Estimates, from a fitted model

# ML-estimated highest zone-centre phonon frequency [THz]; ML-estimated thermal conductivity k [W/mK]
rubidium hafnium chloride (Fm-3m): 9.78, 0.9
NaC8 (Fddd): 48.1, 90
HoCr4Al3O12 (R32): 23.3, 4.4
Bi(PrO2)3: 17.5, 1.3
SrY2CoO5: 21.7, 2.3
NaFeP: 11.3, 8
K3Nb5O14: 28.1, 2.1
MnGaO3: 21.2, 6.5
Al3Li4H13: 53.4, 4.6
AgCl2InO4Y2: 19.5, 2.1
CsS2: 16.3, 0.77
LaPbWCl3O7: 29.3, 1.0
Mo0.81W1.19Se4: 10.2, 24
Cs2CdC4N4: 58.4, 1.5
Ca3AlAs3: 10.5, 1.9
SmTaPO: 15.2, 7.9
Sr0.08Eu0.92Te: 3.80, 1.8
scandium bromide (R-3): 8.46, 1.7
Hf3SiC2: 19.4, 29
SmAsSe4: 8.47, 1.2
Lu4Zr3O12: 23.7, 2.2
Cs2NiC2: 54.5, 1.8
CaIr0.23Rh0.77O3: 20.2, 3.1
DyBi4AsS10: 10.6, 0.53